SrCa3As6P2 (P63mc) / ML-PBEsol+SOC / phonon-limited resistivity at 300 K 61 μΩ cm
HfPd6In (P4/mmm) / ML-r2SCAN / phonon-limited resistivity at 300 K 12.9 μΩ cm